Output of a DFT surrogate for known or invented materials (not simulated directly).

[ML-r2SCAN+rVV10] a-Se-Si-Ge-Sb (33 at.% Si, 8 at.% Ge and 4 at.% Sb, balance Se) (remark: a learned potential made the glass): dens. = 3.60 g cm⁻³
[ML-r2SCAN with HSE06 band edges] cubic Mg₆GeO₈ in Fm3̄m, cubic, Mgᵢ center, at the chemical potential limit most favorable to the defect (remark: further charges may be stable): defect formation energy E^f for a mid-gap Fermi level = 0.14 eV
[ML-HSE06 + SOC] Si₀.₂₅Ge₀.₆₅₆₂₅Sn₀.₀₉₃₇₅/In₀.₀₆₂₅Al₀.₉₃₇₅As₀.₅₆₂₅P₀.₄₃₇₅ interface, pseudomorphic on GaAs(001) (remark: this method failed a lab check): valence band offset E_v(Si₀.₂₅Ge₀.₆₅₆₂₅Sn₀.₀₉₃₇₅) − E_v(In₀.₀₆₂₅Al₀.₉₃₇₅As₀.₅₆₂₅P₀.₄₃₇₅) = 1.28 eV
[ML-DFT (r2SCAN)] orthorhombic Co₂NiGe₂ in Pnma, orthorhombic: shear modulus μ = 77 GPa
[ML-hybrid DFT (HSE06)] amorphous Ge59Ta41 oxide (remark: a learned potential made the glass): predicted band gap including tail states = 4.85 eV
[ML-DFT (r2SCAN)] cubic Y₄O₃Nb in Pm3̄m, cubic: Drude plasma frequency = 3.65 eV
[ML-r2SCAN+rVV10 with HSE06 band edges] Pnma MoO3(100) on I4/mmm Ba2ZnN2(001): valence band offset E_v(MoO₃) − E_v(Ba₂ZnN₂) = -2.43 eV
[ML-hybrid DFT (HSE06)] tetragonal MgGa₂GeN₄ in I4̄2m, tetragonal, Pt_Ge center (remark: further charges may be stable): acceptor level (0/-) above E_v = 2.47 eV
[ML-r2SCAN with hybrid band edges] amorphous Si0.8Tm0.2O1.9 on 3C-SiC (remark: a learned potential made the glass; this method failed a lab check; 4f levels left out): CBO (Si₀.₈Tm₀.₂O₁.₉ relative to 3C-SiC) = 3.38 eV
[ML-r2SCAN+rVV10 with HSE06 band edges] η′-Cu₆Sn₅(100)/cubic Cs₂PbCl₆(110) (remark: this method failed a lab check): n-type barrier height = -0.04 eV
[ML-DFT (r2SCAN)] orthorhombic AZTS in Pmn2₁, orthorhombic: ε_inf = 6.66
[ML-DFT (r2SCAN)] Cd4Ag8SnGe3S16 in Pbcn: K_0 = 51.2 GPa